# Output of a DFT surrogate for possibly hypothetical materials

Within ML-r2SCAN, the rubidium chromium oxide Rb2Cr2O7 [P-1, no. 2] is found to have an estimated band gap of 3.1 eV.
Within ML-r2SCAN, La8AuCu3 [Cmce] is found to have an estimated band gap of 0.0 eV.
Within ML-r2SCAN, CaCo2In9 intermetallic [P6/mmm, no. 191] is found to have an estimated band gap of 0.0 eV.
the niobium indium carbide Nb4InC3 [P6_3/mmc, no. 194] was studied in ML-r2SCAN, where its estimated band gap equals 0.0 eV.
La4ScIn3 [I4/mmm] was studied in ML-r2SCAN, where its estimated band gap equals 0.0 eV.
AlNi2Ag2Rh [Cmm2] was studied in ML-r2SCAN, where its estimated band gap equals 0.0 eV.
Within ML-r²SCAN+rVV10, K2MnSiS4 [Fddd, no. 70] is found to have an estimated band gap of 2.6 eV.
the zirconium gallium carbide Zr3Ga3C [Ibca, no. 73] was studied in ML-r2SCAN, where its estimated band gap equals 0.0 eV.
the nickel tungsten nitride NiW23N48 [P1, no. 1] was studied in ML-r²SCANh, where its estimated band gap equals 0.9 eV.
Within ML-r²SCAN+rVV10, NaLiSnWN4 [P-6, no. 174] is found to have an estimated band gap of 2.1 eV.
Ca2Zn2Cd2Te3S3 [P21/m] was studied in ML-r2SCAN, where its estimated band gap equals 1.8 eV.
Within ML-r²SCAN+U+rVV10, the rubidium lithium zirconium iodide RbLiZrI6 [C2, no. 5] is found to have an estimated band gap of 2.2 eV.